A fitted model's guesses for known or invented materials (not simulated directly)

ML-HSE06 + spin-orbit coupling run on InGaAs (In content 75%)/CdMgS (Cd content 81.25%) heterojunction on a (001) GaSb substrate (remark: this method failed a lab check) finished: electron barrier from the first layer into the second = 0.56 eV
ML-GGA-PBEsol run on La16ZnGa9Ni6 (P-42m) finished: bulk modulus = 56 GPa
ML-r²SCAN on a learned potential's paths run on monoclinic Ba4TiZnSO6 (P2_1/c), Ba vacancy hopping, ion charge: 2, path: the easiest finished: migration barrier = 1.37 eV
ML-r²SCAN run on amorphous SiO2/HfO2 with a mixed-oxide dipole layer (75% Ag, 25% Tl) (remark: a learned potential made the glass; this method failed a lab check; the HfO2 is largely crystalline) finished: threshold shift = -0.967 V
ML-r²SCAN+rVV10 run on (11-2) triclinic Er6PtBr10 surface (P-1) finished: surface energy = 0.32 J/m²
ML-r²SCAN run on Cs2BrCl (R-3m), (10-14) surface finished: surface energy = 0.12 J/m²
ML-r²SCAN+rVV10 run on tetragonal H17C11S2N5 (I4_1/a) finished: mean electron mass = 4.8 electron masses
an ML model of the study of a defect (r²SCAN, against HSE06's band edges) run on Cs2K4Zn2PbO6 (Pbca), interstitial H (remark: further charges may be stable) finished: defect's formation energy in mid-gap, under the growth that favours it = 0.79 eV